formula, space group, functional, r²SCAN energy gap with spin-orbit interaction [eV]
C13H12LaBr3N2, P-1, ML-r2SCAN+SOC, 2.87
Ba2YAlS5, Cmc21, ML-r2SCAN+SOC, 2.43
ZnSnF6, "C2/m, no. 12", ML-r2SCAN+SOC, 4.55
Si11H24As2O4, "P1, no. 1", ML-r2SCAN+SOC, 4.06